# Predictions of a model fitted to DFT for materials that may not exist

tetragonal lutetium disilicate(101) surface (P41212), from the bulk band edges; ML-HSE06; ionization potential (IP): 8.47 eV
monoclinic BiNaK2O4(011) surface (P2/c), from the bulk band edges; ML-r2SCAN+rVV10; ionization potential (IP): 4.32 eV
orthorhombic cadmium orthoborate(001) surface (Pnnm), from the bulk band edges; ML-r2SCAN+U; ionization potential (IP): 5.53 eV
monoclinic BaSiAs2O8(021) surface (C2/m), from the bulk band edges; ML-HSE06; ionization potential (IP): 9.07 eV